Estimates from a network trained on simulations for real and hypothetical materials:

Q: What does ML-DFT (r2SCAN) give for amorphous H96O4 at 1.651 g/cm³ (remark: a learned potential made the glass)?
A: The static relative permittivity is 5.7.

Task: estimate the ML-hybrid DFT (HSE06) result for In₆TlYTe₄Se₇ in P4mm.
Answer: clamped-ion dielectric permittivity ε(∞) 6.6

Task: estimate the ML-DD-RSH-CAM result for C on S's site in GeS2 in I41/acd (remark: further charges may be stable).
Answer: (1-/0) CTL above the VBM 2.5 eV

Q: What does ML-r2SCAN+rVV10 with HSE06 band edges give for Fm-3m CoSi2(110) on Pm-3m RbMnF3(110) (remark: this method failed a lab check)?
A: The n-type SBH is 2.8 eV.

Q: What does ML-DFT (r2SCAN) give for Sr and Si on each other's sites in Mn2SiSr in Fm-3m (charge: 0)?
A: The defect formation energy E_form of a closely spaced antisite pair is 3.3 eV.

Q: What does ML-HSE06 on a learned potential's paths give for Ni vacancy (Vac_Ni) diffusion in rock salt NiO (ion charge: 2, path: the easiest)?
A: The migration barrier is 2.0 eV.

Q: What does ML-DFT (r2SCAN) give for a dilute Rh solute in Al in Fm-3m?
A: The solution energy E_sol (elemental solute reference) is -2.2 eV.

Q: What does ML-DFT (r2SCAN) give for the (103) surface of Fe2Pt2GaBi in I-42d?
A: The work function is 4.4 eV.

Task: estimate the ML-hybrid DFT (HSE06) result for SrCl2 in Pnnm.
Answer: estimated Eg 6.8 eV

Q: What does ML-r2SCAN+rVV10 give for Au2Bi2Sb in R-3m?
A: The intraband plasma frequency is 7.8 eV.

Task: estimate the ML-r2SCAN+rVV10 result for the Au(111)/1L MoSSe (S side down) junction.
Answer: unrelaxed W_sep 0.6 J/m2

Q: What does ML-DFT (r2SCAN) give for a-SiO₂/a-HfO₂ (oxide layer: 50% Ce + 50% Sc, 3.6×10¹⁴ cations/cm²) (remark: a learned potential made the glass; this method failed a lab check; the HfO2 is largely crystalline)?
A: The threshold voltage shift is -0.38 V.

Task: estimate the ML-DFT (r2SCAN) result for Mn₄VAs₈W in C2/m.
Answer: estimated Eg 0.0 eV

Task: estimate the ML-DFT (PBEsol) result for a (101̄0) slab of Ir₂Sn₅Zr₅SO₈ in P3̄.
Answer: specific surface energy 1.0 J/m2

Task: estimate the ML-r2SCAN+D3 result for melt-quenched amorphous gallium-germanium-sulfur (7 at.% Ga, 25 at.% Ge and 68 at.% S) (remark: a learned potential made the glass).
Answer: formation energy -0.3 eV/atom

Task: estimate the ML-hybrid DFT (HSE06) result for the (110) surface of BaCo2O3 in I41/amd (from the bulk band edges).
Answer: ionization energy 4.6 eV